ML-r2SCAN+U and HSE06 predicts that tetragonal ordered Mg0.5Zn0.5S (No. 115) has an ε_s of 7.3.
ML-r2SCAN and r2SCAN+rVV10 predicts that tetragonal SrSn2HgS6 (No. 119) has an ε_s of 13.7.
ML-r²SCAN predicts that tetragonal ScTaSn2O8 (No. 119) has an ε_s of 26.8.
ML-r2SCAN+U and HSE06 predicts that trigonal Sc2In4O9 (No. 165) has an ε_s of 13.6.
ML-r²SCAN gives rhombohedral Cs2Sn(IO3)6 (No. 148) an ε_s of 10.6.
ML-r²SCAN predicts that trigonal MgZn2Se3 (No. 164) has an ε_s of 25.5.
ML-r2SCANh gives ZnTiO3 (P21/c) an ε_s of 28.8.
ML-r²SCAN predicts that orthorhombic BaCu2ZrSe4 (No. 23) has an ε_s of 13.3.
ML-r2SCAN and HSE06 gives monoclinic Gd2Mo3S12 (No. 15) an ε_s of 12.2.
ML-r2SCAN and r2SCAN+rVV10 predicts that trigonal Tb2OS2 (No. 164) has an ε_s of 14.7.
ML-r2SCAN and HSE06 predicts that Gd2SiO5 (Cmcm) has an ε_s of 11.9.
ML-r2SCAN+U gives rhombohedral V6CrFeO12 (No. 148) an ε_s of 20.1.
ML-r²SCAN predicts that rhombohedral NiSc(CN2)N (No. 160) has an ε_s of 16.3.
ML-r2SCAN and r2SCAN+rVV10 predicts that monoclinic C17H21BrO (No. 4) has an ε_s of 3.63.
ML-r²SCAN predicts that Sr2BN2F (Pnma) has an ε_s of 9.6.
ML-r2SCAN and r2SCAN+rVV10 gives triclinic CdC2O2N2H6I2 (No. 2) an ε_s of 5.65.
ML-r2SCAN and r2SCAN+rVV10 gives monoclinic SrYAgSe3 (No. 12) an ε_s of 16.0.
ML-r2SCAN and r2SCAN+rVV10 gives MgMoSO6 (P21212) an ε_s of 8.1.
ML-r2SCAN and r2SCAN+rVV10 predicts that orthorhombic CdBeSe2 (No. 26) has an ε_s of 9.0.
ML-r²SCAN gives SrMg2P2 (P-3m1) an ε_s of 12.7.
ML-r²SCAN predicts that tetragonal Zn2GeO4 (No. 122) has an ε_s of 8.4.
ML-r2SCANh predicts that monoclinic VNbO5 (No. 9) has an ε_s of 27.8.
ML-r²SCAN gives orthorhombic AgScHfSe4 (No. 74) an ε_s of 23.7.
ML-r2SCAN and PBEsol+U gives orthorhombic Ca6Fe(CN2)2N3 (No. 18) an ε_s of 14.7.
ML-r2SCAN and r2SCAN+rVV10 gives tetragonal Zn2Be7S8 (No. 115) an ε_s of 8.0.
ML-r²SCAN gives monoclinic SrTm2O4 (No. 5) an ε_s of 15.7.
ML-r²SCAN gives monoclinic CdSc3Ga5TiO15 (No. 12) an ε_s of 22.6.
ML-r2SCAN and HSE06 predicts that orthorhombic K2ZrO2(O2) (No. 60) has an ε_s of 8.8.
ML-r²SCAN predicts that Li4Pr3NdO8 (R-3) has an ε_s of 21.0.
ML-r²SCAN gives orthorhombic Zn4Mn2O7(OH)2·H2O (No. 44) an ε_s of 8.2.
ML-r²SCAN gives tetragonal NaBeZnP3 (No. 129) an ε_s of 13.3.
ML-r2SCAN and r2SCAN+rVV10 gives MgInPTe (P21) an ε_s of 9.9.